Rough figures, taken from calculations and perturbed at random

hexagonal GaN, P-Ca pair (P_N–Ca_Ga) / approximate hybrid DFT (HSE06) (remark: Ca_Ga–P_N can rearrange into a lower defect) / binding energy of the complex ((Ca_Ga-P_N) (q = +1) formed from Ca_Ga (q = 0) + P_N (q = +1), > 0 is attractive): 0.86 eV
zinc-blende GaAs (F-43m), Cu on Ga's site next to Mg on Ga's site / approximate hybrid DFT (HSE06) / binding energy of the complex ((Cu_Ga-Mg_Ga) (q = -1) formed from Cu_Ga (q = 0) + Mg_Ga (q = -1), > 0 is attractive): 0.16 eV
InGaZnO₄ (indium gallium zinc oxide) (P2/m, #10), H-Sn pair (Hᵢ–Sn_In), an ordered alloy / approximate hybrid DFT (HSE06) / binding energy of the complex ((Sn_In-Hᵢ) (q = +2) formed from Sn_In (q = +1) + Hᵢ (q = +1), > 0 is attractive): -0.16 eV
wurtzite AlN, Mg-Mg pair (Mg_Al–Mg_Al) / approximate hybrid DFT (HSE06) / binding energy of the complex ((Mg_Al-Mg_Al) (q = -2) formed from Mg_Al (q = -1) + Mg_Al (q = -1), > 0 is attractive): -0.59 eV
monoclinic HfO2 (P21/c), Nb on Hf's site next to S on O's site / approximate hybrid DFT (HSE06) (remark: a level of Nb_Hf–S_O may be missing) / binding energy of the complex ((Nb_Hf-S_O) (q = -1) formed from Nb_Hf (q = -1) + S_O (q = 0), > 0 is attractive): 1.01 eV
zincblende Si₀.₅Ge₀.₅, B-B pair (B_Si–B_Ge), an ordered alloy / approximate hybrid DFT (HSE06) (remark: B_Si(-1) can rearrange into a lower defect) / binding energy of the complex (neutral pair from neutral constituents, > 0 is attractive): -1.02 eV
tetragonal SnO, vacancy-In pair (V_O–In_Sn) / approximate hybrid DFT (HSE06) / binding energy of the complex (neutral pair from neutral constituents, > 0 is attractive): 0.66 eV
zircon-type HfSiO₄, H-P pair (Hᵢ–P_Si) / approximate hybrid DFT (HSE06) / binding energy of the complex ((P_Si-Hᵢ) (q = +2) formed from P_Si (q = +1) + Hᵢ (q = +1), > 0 is attractive): 0.02 eV